Surrogate-model predictions

| formula | symmetry | system | method | remark | result |
|---|---|---|---|---|---|
| AlAs | - | interstitial He atoms, q = 0, zinc-blende | estimated HSE06 | - | migration barrier 0.85 eV |
| germanium | - | vacancy-mediated Re_Ge (V_Ge partner) carrying total charge +1 | surrogate r2SCAN | - | kinetic barrier to long-range diffusion 1.83 eV |
| 4H-SiC | P63mc | complex of substitutional F on the C sublattice and In on the Si site | estimated HSE06 | - | binding energy (Fermi level at mid-gap) 1.76 eV |
| zinc-blende InP | - | one Zr atom in place of a host In atom in the first coordination shell of the P monovacancy | ML-predicted HSE06 | shallow levels aren't counted | ε(+2/0) measured down from the conduction band edge 0.61 eV |
| monoclinic HfO2 | - | interstitial Li next to interstitial Li | surrogate HSE06 | shallow levels aren't counted | +2/0 charge-state transition energy above the VBM 4.99 eV |
| β-Si3N4 | - | B substituting for Si as a nearest neighbour of Zr substituting for Si | ML-HSE06 | shallow levels aren't counted | -1/-2 charge-state transition energy above the VBM 4.94 eV |
| cubic diamond (C) | - | interstitial Li with one O atom in place of a host C atom as its nearest neighbour | ML-HSE06 | - | energy gain upon O_C(-1) + Li_i(0) → O_C–Li_i(-1) 5.31 eV |
| bixbyite Y2O3 | - | Zn replacing an Y atom next to a V_Y vacancy | surrogate HSE06 | shallow levels aren't counted | energy of the -2/-3 transition above the valence band top 2.22 eV |
| bulk 2H-WSe2 | - | Ge_W-Ta_W complex | ML-estimated HSE06 | - | association energy for Ge_W(0) + Ta_W(-1) → Ge_W–Ta_W(-1) -0.05 eV |
| low quartz (SiO2) | - | nearest-neighbor pair of Sn in place of one Si atom and substitutional Ga on the Si sublattice | estimated HSE06 | shallow levels aren't counted | ε(+1/0) referenced to the valence band edge 0.16 eV |
| wurtzite ZnO | - | -1 state of In_Zn + V_Zn complex | surrogate r2SCAN | - | long-range migration barrier 1.18 eV |
| zinc-blende GaP | - | vacancy on the P site beside Re at a Ga site | ML-predicted HSE06 | shallow levels aren't counted | charge transition level (-2/-3) below the conduction band minimum 0.1 eV |
| monoclinic ZrO2 | P21/c | 1NN complex of Ti at a site normally held by Zr with substitutional Ba on the Zr site | surrogate HSE06 | - | E_B (neutral) 1.01 eV |
| ZnTe | - | As on interstitial sites in charge state -1, zinc-blende | ML-estimated HSE06 | - | migration energy 0.62 eV |
| BN | - | I_N–V_N pair in the +3 charge state, hexagonal | ML-r2SCAN | - | hopping barrier for long-range diffusion 5.23 eV |
| fluorite CaF2 | - | complex of Se substituting for F and interstitial Co at nearest-neighbour separation | ML-predicted HSE06 | shallow levels aren't counted | transition level above valence band (+3/+2) 2.23 eV |
| wurtzite AlN | P63mc | Sn_Al-V_Al complex | surrogate HSE06 | - | binding energy of the complex formed via Sn_Al(+1) + v_Al(-2) → Sn_Al–v_Al(-1) 1.41 eV |
| 2H-WS2 | - | V_S defect immediately neighbouring substitutional Mg on the W site | ML-HSE06 | - | binding energy (positive if they attract) (between neutral defects) 1.5 eV |
| β-Ga2O3 | - | nearest-neighbor pair of In substituting for Ga and Br in place of one O atom | surrogate HSE06 | - | binding energy of the pair in charge state +1 -0.14 eV |
| Hf0.5Zr0.5O2 in hafnia's polar orthorhombic form, with Hf and Zr in alternate (001) planes | - | Al on the Zr sublattice as a nearest neighbour of a single Li atom replacing Zr | ML-predicted HSE06 | - | complex binding energy for total charge -4 -0.06 eV |
| CuAu-type InGaAs2 | - | In vacancy next to Mg at a site normally held by In, an ordered alloy | estimated HSE06 | - | complex binding energy with E_F at mid-gap 0.1 eV |
| Y3Al5O12 | Ia-3d | migration of interstitial N, garnet, charge -3 | surrogate r2SCAN | - | activation energy for migration 1.51 eV |
| wurtzite GaN | - | Fe on the Ga sublattice directly beside the Y-on-Ga substitution | ML-predicted HSE06 | - | Fermi-level-dependent binding energy at the valence band's top 0.13 eV |
| zinc-blende GaAs | F-43m | Nb_Ga-Zn_Ga pair | surrogate HSE06 | shallow levels aren't counted | +1/0 charge-state transition energy above the VBM 0.67 eV |
| InGaZnO4 | P2/m | Si on Ga's site next to interstitial Co, an ordered alloy | surrogate HSE06 | - | binding energy of the neutral pair -0.3 eV |
| alpha-SnO | - | single Mo atom replacing Sn with a single As atom replacing Sn as its nearest neighbour | ML-predicted HSE06 | shallow levels aren't counted | ε(+3/+1) referenced to the valence band edge 0.04 eV |
| alpha-Al2O3 | R-3c | As_Al-S_O complex | ML-HSE06 | shallow levels aren't counted | transition level below conduction band (+2/+1) 4.23 eV |
| hafnon, HfSiO4 | - | complex of Mg on the Hf sublattice and the Na_Hf substitutional defect at nearest-neighbour separation | ML-estimated HSE06 | - | binding energy with the Fermi level at the conduction band's bottom -1.86 eV |
| bulk 2H-MoS2 | - | silver substituting for molybdenum paired with zirconium on the molybdenum site | estimated HSE06 | shallow levels aren't counted | (-2/-3) level measured from the valence band maximum 1.15 eV |
| diamond cubic Si | Fd-3m | extra, interstitial Na atom beside substitutional S on the Si sublattice | estimated HSE06 | - | defect-pair binding energy for S_Si(0) + Na_i(+1) + e⁻ → S_Si–Na_i(0) 0.78 eV |
| cubic BAs | F-43m | complex of Cl occupying one As site and Br occupying one As site at nearest-neighbour separation | estimated HSE06 | shallow levels aren't counted | transition level below conduction band (+1/0) 0.52 eV |
| hexagonal La2O3 | - | In_La-H_i complex | surrogate HSE06 | shallow levels aren't counted | transition level above valence band (+1/-1) 3.38 eV |